Ca5TiAl2Sb4Pd5(105) (I4/mmm, No. 139) by ML-r2SCAN -> work function φ 3.64 eV
c-BN(001)–TiZn3 interface by ML-r²SCAN with HSE06 band edges (remark: this method failed a lab check) -> Schottky barrier Φ_n 3.13 eV